# Machine-learning estimates for known or invented materials

## La₂MgO₈Sn₃ (C2/c, no. 15)
ML-r²SCAN results
electronic permittivity by r2SCAN: 4.73

## LaCe3Pd2O10 (P-1)
ML-HSE results
electronic permittivity: 6.22